According to ML-r2SCAN meta-GGA, Ce3Zr5S16 (C222) has an incompressibility of 60 GPa. At the ML-r2SCAN with HSE06 band edges level, Hf₃Rh₅ on AlGaSb₂(001) (remark: this method failed a lab check) shows an electron injection barrier of 0.51 eV.